A fitted model's guesses for real and hypothetical materials (not first-principles results).

ML-r2SCAN+rVV10 gives Cs₃Ga₅Sb₇As in #115 a mean sound velocity v_m of 2.26 km/s.
ML-DFT-r2SCAN predicts that BaCa₂Y₂Al in #65 has a mean sound velocity v_m of 2.46 km/s.
ML-DFT-r2SCAN predicts that Y₃Mg₃Zr₂Sn₄Pd₂ in #47 has a mean sound velocity v_m of 2.98 km/s.
ML-DFT-r2SCAN gives GeLa₄ in #14 a mean sound velocity v_m of 1.78 km/s.
ML-DFT-r2SCAN predicts that Zr₂CdCu₂SnGe₂ in #129 has a mean sound velocity v_m of 2.96 km/s.
ML-DFT-r2SCAN gives SrHf(VO₄)₂ in #2 a mean sound velocity v_m of 3.14 km/s.
ML-r2SCAN+U gives PtSnO2 in P1 a mean sound velocity v_m of 2.23 km/s.
ML-r2SCAN+U predicts that Cs₃Co₂F₇ in #5 has a mean sound velocity v_m of 2.15 km/s.
ML-DFT-r2SCAN predicts that Li₂HgGeTe₄ in #7 has a mean sound velocity v_m of 1.63 km/s.
ML-DFT-r2SCAN predicts that Mg2BN in Cmcm has a mean sound velocity v_m of 6.09 km/s.
ML-DFT-r2SCAN gives PrGaO3 in Pnma a mean sound velocity v_m of 3.90 km/s.
ML-DFT-r2SCAN predicts that Ca₅GeSi₂ in #140 has a mean sound velocity v_m of 3.91 km/s.